Learned estimates of DFT results

junction between KNbO3 and BiScO3, strained to BaZr0.75Sn0.25O3 (001)
functional: an ML model of a dielectric-dependent hybrid + spin-orbit coupling
remark: this method failed a lab check
ΔEv (KNbO3 relative to BiScO3): -0.1 eV

junction between β-Al0.25In0.5Ga1.25O3 and β-Al1.25In0.25Ga0.5O3, strained to β-Ga2O3 (001)
functional: an ML model of a dielectric-dependent hybrid + spin-orbit coupling
remark: this method failed a lab check
ΔEv (β-Al0.25In0.5Ga1.25O3 relative to β-Al1.25In0.25Ga0.5O3): 0.4 eV

β-Al0.25Ga1.75O3/β-Al1.25In0.25Ga0.5O3 on β-AlIn0.5Ga0.5O3(010)
functional: an ML model of a dielectric-dependent hybrid + spin-orbit coupling
remark: this method failed a lab check
ΔEv (β-Al0.25Ga1.75O3 relative to β-Al1.25In0.25Ga0.5O3): 0.2 eV

Ba0.5Pb0.5Zr0.5Sn0.5O3/Ba0.5Sr0.5ZrO3 on KTaO3(001)
functional: an ML model of a dielectric-dependent hybrid + spin-orbit coupling
remark: this method failed a lab check
ΔEv (Ba0.5Pb0.5Zr0.5Sn0.5O3 relative to Ba0.5Sr0.5ZrO3): 0.8 eV

junction between LaInO3 and LaSc0.25Y0.75O3, strained to LaScO3 (001)
functional: an ML model of a dielectric-dependent hybrid + spin-orbit coupling
remark: this method failed a lab check
ΔEv (LaInO3 relative to LaSc0.25Y0.75O3): 0.2 eV

junction between β-(In0.125Ga0.875)2O3 and β-(In0.25Ga0.75)2O3, strained to β-Ga2O3 (−201)
functional: an ML model of a dielectric-dependent hybrid + spin-orbit coupling
remark: this method failed a lab check
ΔEv (β-In0.25Ga1.75O3 relative to β-In0.5Ga1.5O3): -0.2 eV

junction between β-Al0.75In0.25GaO3 and β-(Al0.75Ga0.25)2O3, strained to β-Ga2O3 (001)
functional: an ML model of a dielectric-dependent hybrid + spin-orbit coupling
remark: this method failed a lab check
ΔEv (β-Al0.75In0.25GaO3 relative to β-Al1.5Ga0.5O3): 0.3 eV

junction between β-(Al0.125Ga0.875)2O3 and β-Al0.5Y0.5GaO3, strained to β-Al0.75Ga1.25O3 (010)
functional: an ML model of a dielectric-dependent hybrid + spin-orbit coupling
remark: this method failed a lab check
ΔEv (β-Al0.25Ga1.75O3 relative to β-Al0.5Y0.5GaO3): -0.1 eV

junction between Sr0.5Pb0.5Hf0.25Ti0.75O3 and SrTiO3, strained to YScO3 (001)
functional: an ML model of a dielectric-dependent hybrid + spin-orbit coupling
remark: this method failed a lab check
ΔEv (Sr0.5Pb0.5Hf0.25Ti0.75O3 relative to SrTiO3): 0.6 eV

β-Al0.75Ga1.25O3/β-Al0.75In0.25GaO3 on β-In0.25Ga1.75O3(010)
functional: an ML model of a dielectric-dependent hybrid + spin-orbit coupling
remark: this method failed a lab check
ΔEv (β-Al0.75Ga1.25O3 relative to β-Al0.75In0.25GaO3): 0.0 eV

junction between β-(Al0.625Ga0.375)2O3 and β-Al0.5In0.25Ga1.25O3, strained to β-AlIn0.25Ga0.75O3 (001)
functional: an ML model of a dielectric-dependent hybrid + spin-orbit coupling
remark: this method failed a lab check
ΔEv (β-Al1.25Ga0.75O3 relative to β-Al0.5In0.25Ga1.25O3): -0.3 eV

PbHf0.5Sn0.5O3/Sr0.5Pb0.5HfO3 on LaInO3(001)
functional: an ML model of a dielectric-dependent hybrid + spin-orbit coupling
remark: this method failed a lab check
ΔEv (PbHf0.5Sn0.5O3 relative to Sr0.5Pb0.5HfO3): -0.2 eV

β-Al1.5In0.5O3/β-AlGaO3 on β-Al0.5In0.25Ga1.25O3(010)
functional: an ML model of a dielectric-dependent hybrid + spin-orbit coupling
remark: this method failed a lab check
ΔEv (β-Al1.5In0.5O3 relative to β-AlGaO3): -0.3 eV

junction between SrHf0.5Ti0.5O3 and LaScO3, strained to La0.5Y0.5Al0.25Sc0.75O3 (001)
functional: an ML model of a dielectric-dependent hybrid + spin-orbit coupling
remark: this method failed a lab check
ΔEv (SrHf0.5Ti0.5O3 relative to LaScO3): -0.2 eV

junction between SrSnO3 and AgTa0.5Sb0.5O3, strained to SrTiO3 (001)
functional: an ML model of a dielectric-dependent hybrid + spin-orbit coupling
remark: this method failed a lab check
ΔEv (SrSnO3 relative to AgTa0.5Sb0.5O3): -1.0 eV

β-Al0.25Ga1.75O3/β-Al0.75In0.5Ga0.75O3 on β-Al0.5Ga1.5O3(010)
functional: an ML model of a dielectric-dependent hybrid + spin-orbit coupling
remark: this method failed a lab check
ΔEv (β-Al0.25Ga1.75O3 relative to β-Al0.75In0.5Ga0.75O3): -0.1 eV